These calculated values have been blurred a little, so none is exact.

The peak energy of the highest guest-atom jump that approximate r²SCAN assigns to migration of the N_P–v_P pair in zinc-blende gallium phosphide (No. 216, singly negative) is 2.3 eV.
Checked the approximate r²SCAN peak energy of the highest guest-atom jump for migration of the P_As–v_As pair in ordered zinc-blende InGaAs2 (No. 115, singly positive) and got about 2.42 eV.
The approximate HSE functional places the peak energy of the highest guest-atom jump for F migration by the vacancy mechanism in GeO2 (P3121, α-quartz, on O's site, paired with a vacancy of O, charge +3) (remark: The guest and the vacancy have formal charges of one sign, so they may repel, and be kept together only by the definition; In r2SCAN a form with the empty site further from the guest, or the host further rearranged, lies up to 0.2 eV below the lowest compact form) at 2.22 eV.
Turning to migration of the Si_B–v_B pair in zinc-blende boron arsenide (No. 216, doubly negative), the approximate HSE peak energy of the highest guest-atom jump amounts to 2.00 eV.
The short answer is that the approximate r²SCAN peak energy of the highest guest-atom jump for migration of the Fe_B–v_B pair in zinc-blende boron arsenide (No. 216, triply negative, unpaired electrons: 1) (remark: If the spin changes on the way, to 3 unpaired electrons, the barrier in r2SCAN could be as low as 2.51 eV; In HSE06 the form with 3 unpaired electrons is 0.38 eV lower, and its own barrier is 2.86 eV; In r2SCAN, in the smaller cell, this record's own spin lies at only 2.30 eV at the highest saddle of the path with 3 unpaired electrons) is about 1.1 eV.
Approximate r²SCAN | migration of the O_N–v_N pair in wurtzite aluminum nitride (No. 186, doubly positive) (remark: The guest and the vacancy have formal charges of one sign, so they may repel, and be kept together only by the definition) | peak energy of the highest guest-atom jump | about 4.86 eV
Modelling N migration by the vacancy mechanism in Si (Fd-3m, diamond-cubic, on Si's site, paired with a vacancy of Si, charge -1, unpaired electrons: 2) with approximate r²SCAN, one finds that the peak energy of the highest guest-atom jump is about 2.77 eV.
Turning to Cu migration by the vacancy mechanism in W (Im-3m, bcc, on W's site, paired with a vacancy of W), the approximate r²SCAN peak energy of the highest guest-atom jump amounts to about 0.44 eV.
We report the approximate r²SCAN peak energy of the highest guest-atom jump for migration of the Se_Si–v_Si pair in 4H-silicon carbide (No. 186, doubly negative) as about 5.1 eV.
As for migration of the La_Y–v_Y pair in bixbyite yttria (No. 206, triply negative), the peak energy of the highest guest-atom jump with approximate r²SCAN comes out at 2.94 eV.
The short answer is that the approximate r²SCAN peak energy of the highest guest-atom jump for Al migration by the vacancy mechanism in SiC (P63mc, 4H, on Si's site, paired with a vacancy of Si, charge -1, unpaired electrons: 2) is about 3.66 eV.
Note that the approximate r²SCAN peak energy of the highest guest-atom jump for migration of the Mn_Ta–v_Ta pair in WC-type tantalum nitride (No. 187) is about 2.2 eV.
Result for Ni migration by the vacancy mechanism in ZnSe (F-43m, zinc-blende, on Zn's site, paired with a vacancy of Zn, charge -2, unpaired electrons: 2), approximate r²SCAN level, peak energy of the highest guest-atom jump: about 1.06 eV.
Using approximate HSE, we find that the peak energy of the highest guest-atom jump for migration of the Ca_Zn–v_Zn pair in wurtzite zinc oxide (No. 186, doubly negative) is about 0.57 eV.
The predicted peak energy of the highest guest-atom jump for Bi migration by the vacancy mechanism in SiC (F-43m, 3C, on Si's site, paired with a vacancy of Si, charge 0, unpaired electrons: 1) (remark: The lowest form's or the saddle's largest moves, in the smaller cell and then in HSE06, add up to over 0.8 Å, so HSE06's value is less sure), using approximate HSE, is about 4.69 eV.
Our approximate HSE estimate of the peak energy of the highest guest-atom jump for migration of the N_As–v_As pair in ordered zinc-blende InGaAs2 (No. 115, singly positive) is about 2.6 eV.
The approximate HSE functional places the peak energy of the highest guest-atom jump for migration of the In_Y–v_Y pair in rhombohedral yttrium oxyfluoride (No. 166, triply negative) at about 1.67 eV.
